Estimates from a network trained on simulations for possibly hypothetical materials:

[ML-DFT-HSE06] Na6BaBr8 in No. 225: predicted band gap in the presence of spin-orbit coupling = 5.37 eV
[ML-r2SCAN+rVV10] TlLaP2S6 in No. 14: predicted band gap in the presence of spin-orbit coupling = 2.71 eV
[ML-DFT-r2SCAN] LiAc3Zr2O9 in No. 164: predicted band gap in the presence of spin-orbit coupling = 4.28 eV
[ML-DFT-HSE06] GdSb3O9 in No. 12: predicted band gap in the presence of spin-orbit coupling = 3.55 eV
[ML-DFT-HSE06] FrRbMn2Rh2F12 in No. 2: predicted band gap in the presence of spin-orbit coupling = 2.71 eV
[ML-DFT-r2SCAN] Tb9Mo4Si in P63/mmc (remark: 4f levels left out): predicted band gap in the presence of spin-orbit coupling = 0.00 eV
[ML-DFT-HSE06] Ba2Y(CO3)2F3 in Pbcn: predicted band gap in the presence of spin-orbit coupling = 7.50 eV
[ML-DFT-HSE06] Na3YSc2S6 in C2/m: predicted band gap in the presence of spin-orbit coupling = 2.85 eV
[ML-DFT-HSE06] Br3F5 in No. 8: predicted band gap in the presence of spin-orbit coupling = 3.35 eV
[ML-r2SCAN+rVV10] O8H16Zn2N8Pt in P-1: predicted band gap in the presence of spin-orbit coupling = 3.24 eV
[ML-DFT-HSE06] RbLaMgBr6 in P-31c: predicted band gap in the presence of spin-orbit coupling = 5.46 eV
[ML-DFT-HSE06] C10F8O2 in No. 2: predicted band gap in the presence of spin-orbit coupling = 3.45 eV